Estimates for ideal, clean interfaces

compound, method, remark, W_sep [J m⁻²]
NbTe4(110) (P4/mcc) grown on Tl2PtCl6(110) (Fm-3m), estimated r²SCAN+rVV10, this method failed a lab check: work of separation, 0.44
F-43m NbRuSb(110) on Pm-3m TlBr(110), estimated r²SCAN+rVV10, -, 1.06
TiTe2(0001) (P-3m1) grown on MnPd(110) (P4/mmm), estimated r²SCAN+rVV10, -, 1.31
NbRu(101) (P4/mmm) grown on ZrNi3(0001) (P6_3/mmc), estimated r²SCAN+rVV10, -, 4.57